| compound | space group | system | functional | remark | electron affinity χ [eV] |
|---|---|---|---|---|---|
| CuBiTeS(010) slab | Cc | from the bulk band edges | ML-HSE | - | 4.1 |
| Cs3TaS4(001) slab | Pnma | from the bulk band edges | ML-r2SCAN+rVV10 | - | 1.4 |
| CdSiN2(010) slab | Pna21 | from the bulk band edges | ML-r²SCAN | - | 3.6 |
| Li3HfSnN3 | P3m1 | (11-22) surface, from the bulk band edges | ML-r2SCAN+rVV10 | - | 1.8 |
| SrAsO3F(001) slab | P21/c | from the bulk band edges | ML-HSE | - | 2.8 |
| K2HgO2(110) slab | I4/mmm | from the bulk band edges | ML-HSE | - | 1.6 |
| Rb6MnS4(10-10) slab | P63mc | from the bulk band edges | ML-r2SCAN+rVV10 | - | 0.5 |
| Ge2K2Te5(0001) slab | P-3m1 | from the bulk band edges | ML-HSE | - | 3.9 |
| Na3POS3(110) slab | Cmc21 | from the bulk band edges | ML-r²SCAN | - | 2.3 |
| Mo3Se4S2(10-12) slab | P-6m2 | from the bulk band edges | ML-HSE | - | 4.4 |
| Sb2S3 | R-3m | (01-111) surface, from the bulk band edges | ML-HSE | - | 4.4 |
| BaSn(VO4)2(100) slab | C2/m | from the bulk band edges | ML-HSE | - | 4.9 |
| Sr4Ca6H5N5 | Cm | (110) surface, from the bulk band edges | ML-r²SCAN | - | 1.0 |
| Rb2HgO2(121) slab | P42/m | from the bulk band edges | ML-r2SCAN+rVV10 | - | 1.3 |
| ZrGeO4(110) slab | I41/amd | from the bulk band edges | ML-HSE | - | 3.0 |
| LiZr2(AsO4)3(10-11) slab | R-3c | from the bulk band edges | ML-r²SCAN | - | 3.3 |
| Hg2P3Cl(11-1) slab | C2/c | from the bulk band edges | ML-HSE | - | 4.1 |
| RaPtF6(11-20) slab | R-3m | from the bulk band edges | ML-HSE | - | 4.6 |
| Sr2Bi2S5(100) slab | P21/m | from the bulk band edges | ML-HSE | - | 3.4 |
| KTbS2(01-12) slab | R-3 | from the bulk band edges | ML-HSE | 4f levels left out | 2.1 |
| Si(SeO3)2(010) slab | P21/c | from the bulk band edges | ML-HSE | - | 3.7 |
| SmIrSe3(100) slab | Pnma | from the bulk band edges | ML-HSE | 4f levels left out | 4.2 |
| Sr3AlP3(12-30) slab | P63/m | from the bulk band edges | ML-HSE | - | 1.9 |
| Na8CeSi6O18(0001) slab | R-3m | from the bulk band edges | ML-HSE | - | 1.8 |
| Ga2Se2S(130) slab | Imm2 | from the bulk band edges | ML-HSE | - | 4.2 |
| Ag2Al2TeO3(001) slab | C2 | from the bulk band edges | ML-HSE | - | 4.0 |
| Al2Te3(010) slab | Immm | from the bulk band edges | ML-HSE | - | 4.1 |
| YHfNbO6 | P2/c | (001) surface, from the bulk band edges | ML-HSE | - | 3.0 |
| Mg3(LaO3)2(001) slab | P-1 | from the bulk band edges | ML-r²SCAN | - | 1.1 |
| Ba2BiAlS5 | Pnma | (100) surface, from the bulk band edges | ML-r2SCAN+rVV10 | - | 3.3 |
| L21 Ru2TiSi(110) slab | - | from the bulk band edges | ML-r²SCAN | - | 3.7 |
| Sr8Ga16S31(1-11) slab | P1 | from the bulk band edges | ML-r²SCAN | - | 3.1 |